To the reader: each result here is what a machine-learned model estimates the named functional would give, not a calculation or measurement. Some random noise has been added.

Estimated DFT (r2SCAN) interface segregation energy (lowest-energy interface site minus semiconductor bulk site) for the Au_i defect at the boundary between Ge (001) and a film of FeGe (remark: an idealized interface): -2.0 eV.
The segregation energy that estimated DFT (r2SCAN) assigns to a single In atom replacing Si sitting between the NiGe film and the Si (001) surface (remark: an idealized interface) is -1.35 eV.
The entry for Sb substituting for Si at the interface of Si (110) with an overlayer of Au2Ga (remark: an idealized interface) records the estimated DFT (r2SCAN) interface segregation energy (referenced to the dopant inside the semiconductor, negative if the best interface site attracts it) as -1.09 eV.
With exchange and correlation described by estimated DFT (r2SCAN), the interfacial segregation energy (energy at the preferred interface site, taking the semiconductor interior as zero) for substitutional Se at the interface that Si (110) forms with Mg (remark: an idealized interface) is about -1.7 eV.
In the estimated DFT (r2SCAN) description of a single Na interstitial at the junction of YRh2 (relaxed from COD 1537870) and Si (001) (remark: an idealized interface), the best-site segregation energy (interface minus semiconductor interior) is -1.16 eV.
In estimated DFT (r2SCAN), the bulk-to-interface segregation energy associated with the Mo3Ge (A15)/Ge (001) interface with an interstitial Ta atom (remark: an idealized interface) is -3.53 eV.
